compound; functional; remark; work of separation [J/m²]
bilayer SnBi2Se4; ML-r2SCAN+rVV10; this method failed a lab check; 0.297
two-layer Zr₂TaTe₂; ML-r2SCAN+rVV10; this method failed a lab check; 0.408
bilayer NbSeTe; ML-r2SCAN+rVV10; this method failed a lab check; 0.395
bilayer CrO2F2; ML-r2SCAN+rVV10; this method failed a lab check; 0.248
bilayer Nb2NiSe6; ML-r2SCAN+rVV10; this method failed a lab check; 0.347
two-layer GeTe₂; ML-r2SCAN+rVV10; this method failed a lab check; 0.334
two-layer AlNH₃F₃; ML-r2SCAN+rVV10; this method failed a lab check; 0.575
bilayer ZnAs2O4; ML-r2SCAN+rVV10; this method failed a lab check; 0.353
two-layer IPtO₄; ML-r2SCAN+rVV10; this method failed a lab check; 0.657
two-layer LaBiTe₃; ML-r2SCAN+rVV10; this method failed a lab check; 0.282
two-layer MnPS₃; ML-r2SCAN+rVV10; this method failed a lab check; 0.247
bilayer PbNb2Te2S2; ML-r2SCAN+rVV10; this method failed a lab check; 0.359